ML-r²SCAN+rVV10 predicts that a Nb(110) coating on W-ended tungsten carbide-type WC(0001) (remark: this method failed a lab check) has a work of separation W<sub>sep</sub> of 5.2 J/m². ML-r²SCAN+U gives Ba2Ni(BO3)2 (R-3m) a bulk modulus B<sub>0</sub> of 103 GPa. ML-hybrid DFT (HSE06) gives Ni<sub>3</sub>Y<sub>8</sub>CaF<sub>32</sub> (C2/m, monoclinic) a predicted E<sub>gap</sub> of 6.6 eV. ML-BEEF-vdW, on RPBE's structures gives Fe<sub>4</sub>MnGe<sub>3</sub>(001) surface (Pm, monoclinic) an E<sub>ads</sub>(O) from BEEF-vdW of -0.1 eV. ML-r²SCAN+rVV10 gives CsHBrCl<sub>2</sub> (I4/mmm, tetragonal) an effective mass of electrons of 0.9 m_0. ML-DFT (r2SCAN) gives ZnPtNiHf (I-4m2, tetragonal) a bulk modulus B<sub>0</sub> of 185 GPa. an ML model of the study of adsorption in HSE06 (starting from r²SCAN's structures) predicts that MnNaSb(110) surface (P4/nmm, tetragonal) has a HSE06 adsorption energy of O of 0.4 eV. an ML model of a dielectric-dependent hybrid+SOC gives the β-Al<sub>0.75</sub>Ga<sub>1.25</sub>O<sub>3</sub>/β-AlGaO<sub>3</sub> interface grown on β-Al<sub>0.75</sub>In<sub>0.25</sub>GaO<sub>3</sub>(001) (remark: this method failed a lab check) a conduction band offset (β-AlGaO<sub>3</sub> relative to β-Al<sub>0.75</sub>Ga<sub>1.25</sub>O<sub>3</sub>) of 0.3 eV.